ML estimates for real and hypothetical materials (not first-principles results).

We ran ML-r²SCAN+rVV10 on a neutral Se vacancy in GaGeSe (space group R-3m) (Se-rich) and found that its formation energy is 3.36 eV.

When the Ge–Zn0.875Cd0.125S0.5Se0.375Te0.125 heterointerface, coherently strained to (001)-oriented AlAs is calculated with ML-HSE06 with spin–orbit coupling (remark: this method failed a lab check), the electron barrier from the first layer into the second is 0.06 eV.

We ran ML-r2SCAN on ScCu2F7 (space group P-31c) (at 300 K) and found that its isotopically pure lattice thermal conductivity is 2.73 W/(m K).

We ran ML-r²SCAN+rVV10 on CaZrScNbGe4 (space group P1) and found that its estimated band gap is 0.00 eV.

When amorphous Sn34In37Se29 is calculated with ML-r²SCAN+rVV10 (remark: a learned potential made the glass), the density is 6.01 g/cm³.

We ran ML-r2SCAN on the (031) facet of orthorhombic Ba2BiCdO6 (space group Imm2, orthorhombic) and found that its work function is 5.09 eV.

When a-Si0.63Mg0.34Ti0.03Ox is calculated with ML-r2SCAN (remark: a learned potential made the glass), the static dielectric constant is 6.13.

We ran ML-r²SCAN+rVV10 with HSE06 band edges on TiO2(101) [I41/amd]/tetragonal CuInSe2(110) and found that its valence offset (film less substrate) is -2.91 eV.

We ran ML-r²SCAN+rVV10 on tetragonal AgAlS2(101) grown on cubic SrS(100) (remark: this method failed a lab check) and found that its work of separation is 0.67 J/m².

We ran ML-r2SCAN on cubic CuW4Se8 (space group F-43m, cubic) and found that its plasma frequency is 1.33 eV.

We ran ML-HSE06 with spin–orbit coupling on GaAs0.5Sb0.5/Al0.5Ga0.5As0.25Sb0.75 on GaSb(001) (remark: this method failed a lab check) and found that its electron barrier from the first layer into the second is 0.66 eV.

We ran ML-r²SCAN+rVV10 on triclinic ordered Ba0.75Ca0.25Sc2Se3S (space group P-1, triclinic) and found that its hole mass is 0.65 m_e.

We ran ML-HSE06 with spin–orbit coupling on GaAs0.8125Sb0.1875/CdS on Si0.25Ge0.75(001) (remark: this method failed a lab check) and found that its electron barrier from the first layer into the second is -0.59 eV.

We ran ML-r2SCAN on monoclinic LaZr6Ni7In3Bi4 (space group P21, monoclinic) and found that its estimated band gap is 0.43 eV.

When the Os(0001)–polar orthorhombic hafnia-structured ZrO2(110) interface is calculated with ML-r²SCAN+rVV10 with HSE06 band edges, the electron barrier is 2.41 eV.

We ran ML-r²SCAN+rVV10 on the (10-1) surface of Nb3Se5Cl7 (space group P21/m) (from the bulk band edges) and found that its ionization energy is 5.69 eV.